| crystal | theory | remark | energy of formation from the elements [eV atom⁻¹] |
|---|---|---|---|
| a-N26O13Si61 (ρ = 2.502 g/cm³) | ML-r²SCAN+rVV10 | a learned potential made the glass | -0.9 |